None of the values below was calculated or measured; each is a machine-learned estimate of what the named method would yield. Some random noise has been added.

We consider a single Mo interstitial at the interface of Si(110) with an overlayer of NiSi2 (fluorite type) (remark: an idealized interface), for which the ML-estimated r2SCAN interface segregation energy (lowest-energy interface site minus semiconductor bulk site) is about -2.65 eV.
As for Ti2In5 on Si(111) with P on a host lattice site at the interface (remark: an idealized interface), the minimum segregation energy (interface minus semiconductor interior, at the most favourable site) with ML-estimated r2SCAN comes out at about -0.7 eV.
Estimated solute segregation energy (energy with the dopant at its preferred interface site less that with it in the semiconductor) for an interface between Yb3Si5 and Ge(001) containing interstitial B (remark: an idealized interface) (ML-estimated r2SCAN): -1.5 eV.
In this work, the segregation energy per atom (most stable interface position minus a position inside the semiconductor) for an interstitial Cu atom at an interface site in the amorphous Ga2O3/Si(001) stack (remark: an idealized interface; a learned potential made the glass) at the ML-estimated r2SCAN level is -0.4 eV.
For an extra W atom between lattice sites at the interface between Ni2Ga3 (relaxed from COD 7221118) and Ge(001) (remark: an idealized interface), we find the ML-estimated r2SCAN best-site segregation energy to be about -3.0 eV.
The ML-estimated r2SCAN prediction for the interfacial dopant segregation energy of the Nb5Si3/Ge(001) heterointerface hosting one Na atom in an interstitial position (remark: an idealized interface) is -1.0 eV.
We consider the P_Si substitutional defect at the plane of contact between amorphous Ti0.8B0.2O1.63N0.18 and SiGe(001) (remark: an idealized interface; a learned potential made the glass), for which the ML-estimated r2SCAN segregation energy (energy change on moving the dopant from inside the semiconductor to its most stable interface site) is -0.75 eV.
ML-estimated r2SCAN puts the bulk-to-interface segregation energy for an interstitial Pt atom at the plane of contact between Nb and Si(110) (remark: an idealized interface) at about -2.8 eV.
What does ML-estimated r2SCAN give for the bulk-to-interface segregation energy of the Na_i defect at the NbC/Si(001) interface (remark: an idealized interface)? -0.6 eV.
